Ba2Mg2Fe9.6Mn2.4O22 has an ML-estimated high-frequency relative permittivity that is 6.8.

So the ML-estimated high-frequency dielectric constant of Rb0.9Tl0.1I is 2.8.